Values estimated by a neural network for materials that may not exist (not calculations)

AuInCl6 (space group P-1) / ML-r2SCAN+rVV10 shifted to the HSE06 gap / limiting efficiency of a 0.5-micrometre-thick solar cell based on the direct absorption spectrum: 3.2 %
Li2HfTeO7 (space group Ama2) / ML-r2SCAN shifted to the HSE06 gap / limiting efficiency of a 0.5-micrometre-thick solar cell based on the direct absorption spectrum: 0.0 %
PtPS3 (space group C2/m) / ML-r2SCAN+rVV10 shifted to the HSE06 gap / limiting efficiency of a 0.5-micrometre-thick solar cell based on the direct absorption spectrum: 9.8 %
TlBe2TiF8 (space group P-1) / ML-r2SCAN+U shifted to the HSE06 gap / limiting efficiency of a 0.5-micrometre-thick solar cell based on the direct absorption spectrum: 0.1 %
In5CuS8 (space group F-43m) / ML-r2SCAN shifted to the HSE06 gap / limiting efficiency of a 0.5-micrometre-thick solar cell based on the direct absorption spectrum: 19.8 %
TaS2F2 (space group P-1) / ML-r2SCAN+rVV10 shifted to the HSE06 gap / limiting efficiency of a 0.5-micrometre-thick solar cell based on the direct absorption spectrum: 5.7 %
La2Cs3SbSe6 (space group C2/m) / ML-r2SCAN+rVV10 shifted to the HSE06 gap / limiting efficiency of a 0.5-micrometre-thick solar cell based on the direct absorption spectrum: 4.4 %
HfSeTe (space group P2_1/m) / ML-r2SCAN+rVV10 shifted to the HSE06 gap / limiting efficiency of a 0.5-micrometre-thick solar cell based on the direct absorption spectrum: 7.6 %
Bi3Al10I3O24 (space group Ia-3d) / ML-r2SCAN shifted to the HSE06 gap / limiting efficiency of a 0.5-micrometre-thick solar cell based on the direct absorption spectrum: 1.2 %
Nb2MgO4 (space group P-3m1) / ML-r2SCAN+rVV10 shifted to the HSE06 gap / limiting efficiency of a 0.5-micrometre-thick solar cell based on the direct absorption spectrum: 15.4 %
SnBa2S4 (space group Ama2) / ML-r2SCAN+rVV10 shifted to the HSE06 gap / limiting efficiency of a 0.5-micrometre-thick solar cell based on the direct absorption spectrum: 0.6 %
Cs3La2BiTe6 (space group Pm) / ML-r2SCAN shifted to the HSE06 gap with spin–orbit coupling / limiting efficiency of a 0.5-micrometre-thick solar cell based on the direct absorption spectrum: 22.5 %